Q: What does ML-r²SCAN+rVV10 give for Fm-3m CaF2(110) on a R-3m B6As(10-11) substrate (remark: this method failed a lab check)?
A: The work of separation is 0.42 J/m².

Task: estimate the ML-r²SCAN+rVV10 result for a stack of two ZrTiSe4 monolayers (remark: this method failed a lab check).
Answer: work of separation 0.310 J/m²

Q: What does ML-r²SCAN give for BaCa2V2O8 (space group No. 216)?
A: The K0 is 89 GPa.

Q: What does ML-r²SCAN give for Sc2Al5N7 (space group No. 74)?
A: The direction-averaged coefficient of linear thermal expansion (CLTE) at 300 K is 5.5 ×10⁻⁶ K⁻¹.